Properties predicted by machine learning (not simulated directly).

Calculations on F-43m AlSb(110) on Fm-3m SrO(100) with ML-r2SCAN+rVV10 (remark: this method failed a lab check) yield a work of separation of 0.69 J/m^2.
Calculations on Fe₃Ni₁₂Pt (P4/mmm) with ML-r2SCAN meta-GGA yield an ωp of 5.59 eV.
With ML-r2SCAN meta-GGA, we obtain for Mn3Cu4Te (Amm2) a bulk elastic modulus of 90 GPa.
With ML-r2SCAN+rVV10, we obtain for Fr₃CsSb₃Cl₁₃ (P4₂/mnm) an εs of 12.8.
With ML-r2SCAN+rVV10 with HSE06 band edges, we obtain for P6/mmm ThNi2(0001) on C2/m Lu2Si2O7(010), fit 2 (remark: this method failed a lab check) a ΦBn of 2.93 eV.
Calculations on R-3 BiI3(0001) on Fm-3m K2Pt(111) with ML-r2SCAN+rVV10 with HSE06 band edges yield a valence band offset of BiI₃ with respect to K₂Pt of -2.38 eV.
With ML-r2SCAN and HSE06, we obtain for ordered Cs₀.₅Rb₁.₅ZnOF₂ (P2₁) an εs of 8.6.
With ML-G0W0 with spin-orbit coupling, we obtain for ordered Ba₀.₅Ca₀.₅ZrO₃ (Cmmm) an estimated E_gap of 5.22 eV.
With ML-r2SCAN meta-GGA, we obtain for Sr2Ca3CdSi2GeO12 (Pnma) a bulk elastic modulus of 101 GPa.
Calculations on the (021) surface of Nb2B3 (Cmcm) with ML-r2SCAN meta-GGA yield a surface energy per unit area of 3.16 J/m^2.
With ML-r2SCAN+rVV10, we obtain for the Sr(001)–NbN(001) interface (remark: this method failed a lab check) a work of separation of 1.08 J/m^2.
Calculations on Ca₃EuCo₁₂Se₁₂S₄ (P4̄3m) with ML-GW (G0W0 from r2SCAN) yield an estimated E_gap of 0.78 eV.